Rough figures, taken from calculations and perturbed at random.

Approximate HSE06 | the B-for-Al or B-for-Ga substitution at the heterointerface of Al0.5Ga0.5As on (001)-oriented GaAs (1.56×10¹⁴ cm⁻²) | shift of the band offsets (Al0.5Ga0.5As less GaAs) | about 0.00 eV
In this work, the shift of the band offsets (Ge less Si) for lead occupying Ge or Si lattice sites at the interface of germanium on (001)-oriented silicon (0.84×10¹⁴ cm⁻²) at the approximate r2SCAN level is 0.0 eV.
We report the approximate HSE06 shift of the band offsets (In0.5Ga0.5P less GaAs) for the N-for-As or N-for-P substitution at the heterointerface of In0.5Ga0.5P on (001)-oriented GaAs (1.56×10¹⁴ cm⁻²) as -0.01 eV.
This section concerns the Sc-for-Ga or Sc-for-In substitution at the heterointerface of In0.5Ga0.5P on (001)-oriented GaAs (1.56×10¹⁴ cm⁻²), whose shift of the band offsets (In0.5Ga0.5P less GaAs) in approximate r2SCAN is about 0.0 eV.
System: O in an interfacial interstitial site of the Ge-on-Si0.25Ge0.75(001) heterostructure (1.59×10¹⁴ cm⁻²) (remark: the alloy is an ordered stand-in); functional: approximate r2SCAN; shift of the band offsets (Ge less Si0.25Ge0.75): about -0.05 eV.
Entry for boron substituted for gallium at the interface of InAs grown on GaSb(001) (0.66×10¹⁴ cm⁻²): approximate r2SCAN shift of the band offsets (InAs less GaSb) = 0.0 eV.
Property: shift of the band offsets (Ge less Si); system: O in an interfacial interstitial site of the Ge-on-Si(001) heterostructure (0.84×10¹⁴ cm⁻²) (remark: a nearly equal site gives another shift); approximate r2SCAN value: 0.00 eV.
